1. Hf2Te3Se in #164: ML-r2SCAN+rVV10 root mean square (RMS) electron velocity on the Fermi surface 2.68 ×10⁵ m/s
2. CaLaAgAu in #216: ML-r²SCAN root mean square (RMS) electron velocity on the Fermi surface 5.34 ×10⁵ m/s
3. F3Mg7Zn4 in C2/m: ML-r²SCAN root mean square (RMS) electron velocity on the Fermi surface 8.4 ×10⁵ m/s
4. BaY2Mg2C3 in #99: ML-r²SCAN root mean square (RMS) electron velocity on the Fermi surface 3.72 ×10⁵ m/s
5. HfTiNbC3 in #44: ML-r²SCAN root mean square (RMS) electron velocity on the Fermi surface 6.80 ×10⁵ m/s
6. La2YPt4Ga3 in P-4m2: ML-r²SCAN root mean square (RMS) electron velocity on the Fermi surface 3.93 ×10⁵ m/s
7. In2Pd3Ga4 in #69: ML-r²SCAN root mean square (RMS) electron velocity on the Fermi surface 8.1 ×10⁵ m/s
8. La3ZrMg in #12: ML-r²SCAN root mean square (RMS) electron velocity on the Fermi surface 2.58 ×10⁵ m/s
9. Ba2NiIr3Si4 in P-4m2: ML-r²SCAN root mean square (RMS) electron velocity on the Fermi surface 4.05 ×10⁵ m/s
10. Sr3MgZn2AsF2 in #12: ML-r²SCAN root mean square (RMS) electron velocity on the Fermi surface 4.48 ×10⁵ m/s
11. MnRhRuGa in #216: ML-r²SCAN root mean square (RMS) electron velocity on the Fermi surface 3.26 ×10⁵ m/s
12. Zr6MnCu7Pd in #29: ML-r²SCAN root mean square (RMS) electron velocity on the Fermi surface 2.17 ×10⁵ m/s
13. MnNbCoNi3Ru3 in #156: ML-r²SCAN root mean square (RMS) electron velocity on the Fermi surface 2.22 ×10⁵ m/s
14. YCu2RbP2 in #164: ML-r²SCAN root mean square (RMS) electron velocity on the Fermi surface 4.17 ×10⁵ m/s
15. Ca8Sb5Te in #82: ML-r2SCAN+rVV10 root mean square (RMS) electron velocity on the Fermi surface 2.69 ×10⁵ m/s
16. SrCaLaMg9 in #164: ML-r²SCAN root mean square (RMS) electron velocity on the Fermi surface 4.41 ×10⁵ m/s